Estimates from a network trained on simulations.

Within ML-HSE06 hybrid DFT, a F(S) center in monoclinic Rh1 S1 Sn1 in P2_1/c (remark: further charges may be stable) is found to have a transition level above valence band (+1/0) of 0.27 eV.
Within ML-r2SCAN+rVV10 with HSE06 band edges, a Li(i) center in trigonal Br7 Nb3 S1 in P3m1 (remark: further charges may be stable) is found to have a transition level above valence band (+1/0) of 1.35 eV.
A H(i) center in triclinic LiGaO2 (lithium metagallate) in P-1 was studied in ML-HSE06 hybrid DFT (remark: further charges may be stable), where its transition level above valence band (+1/0) equals 4.32 eV.
Within ML-HSE06 hybrid DFT, N vacancy in SrMg2CrN4 in P21 (remark: further charges may be stable) is found to have a transition level above valence band (+1/0) of 1.86 eV.
Within ML-DD-RSH-CAM, a V(N) center in monoclinic C3 Hf3 N9 Sc1 in P2_1 (remark: further charges may be stable) is found to have a transition level above valence band (+1/0) of 3.79 eV.
A Pt(Ti) center in orthorhombic Ge1 O4 Ti1 in Cmmm was studied in ML-r2SCAN with HSE06 band edges (remark: further charges may be stable), where its transition level above valence band (+1/0) equals 0.68 eV.
Within ML-HSE06 hybrid DFT, V on Ge's site in Ag2ZnGeSe4 in I-4 (remark: further charges may be stable) is found to have a transition level above valence band (+1/0) of 0.01 eV.
Within ML-r2SCAN+rVV10 with HSE06 band edges, a V(P) center in orthorhombic Ba6 Mg3 P7 Y1 in Imm2 (remark: further charges may be stable) is found to have a transition level above valence band (+1/0) of 1.43 eV.